Surrogate-model predictions for materials that may not exist (not first-principles results):

We ran ML-r2SCAN with HSE06 band edges on the TiTe–AlGaN2(10-10) interface (remark: this method failed a lab check) and found that its Φ_Bn is 1.08 eV.
When BiSb7O19 (P-6c2) is calculated with ML-r2SCAN, the average LTC at 300 K excluding isotope scattering, from r2SCAN Boltzmann transport calculations is 4.1 W m⁻¹ K⁻¹.
We ran ML-r2SCAN+rVV10 on the interface between CuAu(101) and aluminium diboride-type MgB2(10−11) (remark: this method failed a lab check) and found that its interfacial work of separation is 2.56 J/m2.
When Sc4Fe12Co6Ru (P3m1) is calculated with ML-r2SCAN, the estimated band-gap energy is 0.00 eV.
When a-Ge0.12Sb0.23Te0.25Se0.4 is calculated with ML-r2SCAN with HSE06's shift (remark: a learned potential made the glass; this method failed a lab check), the estimated optical band gap (Tauc) is 1.08 eV.
We ran ML-r2SCAN+rVV10 on amorphous aluminum phosphorus magnesium oxynitride (P/(Al+P+Mg) = 0.24, Mg/(Al+P+Mg) = 0.13, N/(N+O) = 0.05) (remark: a learned potential made the glass) and found that its Young's modulus is 119 GPa.
We ran ML-r2SCAN on La5Sm4Sc6C15 (R3m) (remark: 4f levels left out) and found that its estimated band-gap energy is 0.00 eV.
We ran ML-r2SCAN on the (110) face of CaAg4Si2 (Pmn2_1) and found that its surface energy γ is 0.90 J/m2.
When the PbHfO3/Ba0.5Sr0.5Hf0.25Ti0.75O3 heterojunction, pseudomorphic on PbHf0.25Sn0.75O3(001) is calculated with an ML model of a dielectric-dependent hybrid with spin–orbit coupling (remark: this method failed a lab check), the valence band lineup (PbHfO3 measured from Ba0.5Sr0.5Hf0.25Ti0.75O3) is 0.61 eV.
We ran ML-r2SCAN on amorphous Ge55Ti40Hf5 oxide (remark: a learned potential made the glass) and found that its ε(0) is 11.3.
We ran ML-HSE06 on the (100) face of Ba2La(SiO3)3F (P2_1/c) (from the bulk band edges) and found that its ionization potential (IP) is 6.94 eV.
When an AuSn(10-10)/BaMg2P2(10-11) Schottky contact, coincidence cell 3 is calculated with ML-r2SCAN+rVV10 with HSE06 band edges (remark: this method failed a lab check), the Φ_Bn is 0.65 eV.